Estimates for ideal, clean interfaces

compound  functional  remark  work of separation [J/m²]
Cmcm NiB(111) on P4/nmm LaOF(100)  ML-estimated r2SCAN+rVV10  this method failed a lab check: work of separation  1.21
PbSe(110) (Fm-3m) on Ba2ZrO4(110) (I4/mmm)  ML-estimated r2SCAN+rVV10  -  0.81
Cd(0001) on Sc-ended ScB2(11−21) (aluminium diboride structure)  ML-estimated r2SCAN+rVV10  this method has passed no lab check, and failed one on pairs that react  1.55
MoO2(100) (P42/mnm) on Bi2O3(010) (P21/c)  ML-estimated r2SCAN+rVV10  this method failed a lab check: work of separation  0.43
AuZn(110) (Pm-3m) on Co(10-11) (P63/mmc)  ML-estimated r2SCAN+rVV10  -  3.27
Y-ended aluminium diboride-type YB2(11−21)–Ca(111) interface  ML-estimated r2SCAN+rVV10  this method has passed no lab check, and failed one on pairs that react  1.29
TaSi2(10-10) (P6422) on HfSiS(001) (P4/nmm)  ML-estimated r2SCAN+rVV10  -  1.47
Pnma ThSe2(100) on P42/mnm TiO2(100)  ML-estimated r2SCAN+rVV10  -  0.42
W2C(111) (Pbcn) on TbN(100) (Fm-3m)  ML-estimated r2SCAN+rVV10  this method failed a lab check: work of separation  3.18
Pt2Ge(10-10) (P-62m) on IrO2(101) (P42/mnm)  ML-estimated r2SCAN+rVV10  -  2.14
YSi(010) (Cmcm) on Li3N(10-10) (P6/mmm)  ML-estimated r2SCAN+rVV10  this method failed a lab check: work of separation  1.2
ScNi2(111) (Fd-3m) on CrB(111) (Cmcm)  ML-estimated r2SCAN+rVV10  -  4.48
LaPb3(110) (Pm-3m) on CuAu(001) (P4/mmm)  ML-estimated r2SCAN+rVV10  -  2.32
ZrGe2(001) (Cmcm) on V6Si5(110) (Ibam)  ML-estimated r2SCAN+rVV10  -  2.72
Ta-ended CuAl2-type Ta2B(001)–Os(0001) interface  ML-estimated r2SCAN+rVV10  this method has passed no lab check, and failed one on pairs that react  6.03
ScGe(010) (Cmcm) on RuB2(001) (Pmmn)  ML-estimated r2SCAN+rVV10  -  3.31
Nb5B6(010) (Cmmm) on LaNi2(100) (Fd-3m)  ML-estimated r2SCAN+rVV10  -  3.64
VRh3(111) (Pm-3m) on K3Bi(0001) (P63/mmc)  ML-estimated r2SCAN+rVV10  this method failed a lab check: work of separation  1.29
SrRuO3(010) (Pnma) on AlGaAs2(112) (P-4m2) [zincblende (110)]  ML-estimated r2SCAN+rVV10  this method failed a lab check: work of separation  1.38
HfN(100) (Fm-3m) on LiGa(100) (Fd-3m)  ML-estimated r2SCAN+rVV10  -  1.99
Cmcm TiSi2(010) on R-3 MnTiO3(10-14)  ML-estimated r2SCAN+rVV10  this method failed a lab check: work of separation  1.8
Cr(110) (Im-3m) on InNbO4(110) (P2/c)  ML-estimated r2SCAN+rVV10  this method failed a lab check: work of separation  2.52
Pbca PdSe2(001) on I41/amd Mg2NF(001)  ML-estimated r2SCAN+rVV10  -  0.66
Ti5Te4(110) (I4/m) on Cu3Sn(100) (Pmmn)  ML-estimated r2SCAN+rVV10  -  1.04